These calculated values have been blurred a little, so none is exact

We ran approximate r2SCAN on the 0 state of interstitial Si in BN (zinc-blende) (remark: At the highest saddle the closed shell isn't the lowest electronic state) and found that its migration barrier (in all three dimensions) is 5.74 eV.
When Ta-site Pd with an adjacent Ta vacancy in TaN (P-6m2) (WC-type) is calculated with approximate r2SCAN, the diffusion barrier (within the (0 0 1) plane) is 2.88 eV.
We ran approximate r2SCAN on Mg migration by the interstitial mechanism in TiO2 (P42/mnm) (rutile, charge +2) and found that its diffusion barrier (along [0 0 1]) is 0.44 eV.
When H migration by the interstitial mechanism in CaF2 (Fm-3m) (fluorite-type, charge -1) is calculated with approximate r2SCAN, the migration enthalpy (in all three dimensions) is 0.16 eV.